Within ML-DFT (r2SCAN), Rb2Hf3Mg3ZnO11 (P2/m) (at 300 K) is found to have a median mean free path of heat carriers of 25 nm.
Within ML-DFT (r2SCAN), Zr3InGaCo3 (P-62m) is found to have a ρ0 × λ of 29 ×10⁻¹⁶ Ω m².
yttrium cobalt aluminum germanide (Y₂CoAl₄Ge₂) (I4/mmm, No. 139) was studied in ML-DFT (r2SCAN), where its bulk modulus equals 98 GPa.
Within ML-r2SCAN+rVV10, Ga₅GeBiAs₃ (Cm, No. 8) is found to have a F_vib(100 K) of 23 meV atom⁻¹.
Within ML-DFT (r2SCAN), magnesium ditelluride (MgTe₂) (Pa3̄, No. 205) (300 K) is found to have a 4ph percentage of the scattering rate of heat-carrying modes of 10.
Within ML-DFT (r2SCAN), La₄Hf₃Fe₂Ni₃Ir₁₅ (P4mm, No. 99) is found to have an abs((N_↑ − N_↓)/(N_↑ + N_↓)) at EF of 1 %.
Na3NbTeSe3 (R3m) was studied in ML-DFT (r2SCAN), where its ρ equals 3.4 g/cc.
rubidium rhodium arsenide (RbRh₂As₂) (Pc, No. 7) was studied in ML-DFT (r2SCAN), where its longitudinal wave speed cL equals 3.7 km/s.
Within ML-DFT (r2SCAN), LaCa₂O₂N (P3̄m1, No. 164) is found to have an average volume per atom of 15 Å³/atom.
Within ML-r2SCAN+rVV10, tantalum niobium sulfide (Ta₂NbS₆) (C2/m, No. 12) is found to have a real part ε1 of the complex permittivity for 633 nm light of 1.
Within ML-DFT (r2SCAN), HoAg₂Al₃ intermetallic (P6/mmm, No. 191) is found to have a wavelength at the reflectance minimum of 506 nm.
Within ML-DFT (r2SCAN), Yb₂Mg₃In intermetallic (R3̄m, No. 166) is found to have an average volume per atom of 26 Å³/atom.
Li₂TiCdRe₄Sn₂O₂₀ (I4̄2m, No. 121) was studied in ML-r2SCAN shifted to the HSE06 gap+SOC, where its refractive index at a wavelength of 589 nm equals 2.3.
Na₂LiY₂B₃N₆ (Pn3̄m, No. 224) was studied in ML-DFT (r2SCAN), where its cohesive energy Ec equals 5.4 eV/atom.
Within ML-r2SCAN+rVV10, potassium yttrium americium selenide (KY₂AmSe₉) (Pm, No. 6) is found to have a bulk modulus of 34 GPa.
The (100) surface plane of ordered Cd₀.₅Zn₀.₅Te (Pmc2₁, No. 26) (from the bulk band edges) was studied in ML-hybrid DFT (HSE06), where its E_vac − E_CBM equals 3.8 eV.